Learned estimates of DFT results for materials that may not exist (not first-principles results)

At the ML-r2SCAN with HSE06 band edges level, the O-terminated diamond(110)/Gd interface (remark: this method failed a lab check; 4f levels left out) shows an electron barrier of 3.45 eV.

At the ML-r2SCAN with HSE06 band edges level, the 3C-SiC(100)/Ir interface (remark: this method failed a lab check) shows an electron barrier of 0.85 eV.

At the ML-r2SCAN with HSE06 band edges level, Co2Si on Si(001), with segregated Se (remark: this method failed a lab check) shows an electron barrier of 0.45 eV.

At the ML-r2SCAN with HSE06 band edges level, the H-terminated diamond(100)/V$_{2}$Ga$_{5}$ interface (remark: this method failed a lab check) shows an electron barrier of 4.91 eV.

At the ML-r2SCAN with HSE06 band edges level, Hf3Rh5 on BP(110) (remark: this method failed a lab check) shows an electron barrier of 1.31 eV.

At the ML-r2SCAN with HSE06 band edges level, Hf2Pd on N-terminated diamond(001) (remark: this method failed a lab check) shows an electron barrier of 3.48 eV.

At the ML-r2SCAN with HSE06 band edges level, the Si(100)/CoSn$_{2}$ interface, with interfacial Ir (remark: this method failed a lab check) shows an electron barrier of 0.64 eV.

At the ML-r2SCAN with HSE06 band edges level, the CdSe(000$\bar{1}$)/ScGa$_{2}$ interface (remark: this method failed a lab check) shows an electron barrier of 0.00 eV.

At the ML-r2SCAN with HSE06 band edges level, the H-terminated diamond(110)/In interface (remark: this method failed a lab check) shows an electron barrier of 4.91 eV.

At the ML-r2SCAN with HSE06 band edges level, the Ga$_{2}$AsSb(001)/ScIn$_{3}$ interface (remark: this method failed a lab check) shows an electron barrier of -0.18 eV.

At the ML-r2SCAN with HSE06 band edges level, the InAlAs$_{2}$(110)/Hf$_{4}$CuSi$_{4}$ interface (remark: this method failed a lab check) shows an electron barrier of 0.43 eV.

At the ML-r2SCAN with HSE06 band edges level, the Si(100)/CuS interface, with interfacial Ga (remark: this method failed a lab check) shows an electron barrier of 0.41 eV.

According to ML-r2SCAN with HSE06 band edges, the Si(111)/MgRh interface (remark: this method failed a lab check) has an electron barrier of 0.58 eV.

At the ML-r2SCAN with HSE06 band edges level, the 6H-SiC(0001)/Be$_{4}$B interface (remark: this method failed a lab check) shows an electron barrier of 0.63 eV.

According to ML-r2SCAN with HSE06 band edges, Ni3B on Si(001), with segregated O (remark: this method failed a lab check) has an electron barrier of 0.57 eV.

According to ML-r2SCAN with HSE06 band edges, Ta2B on O-terminated diamond(001) (remark: this method failed a lab check) has an electron barrier of 3.12 eV.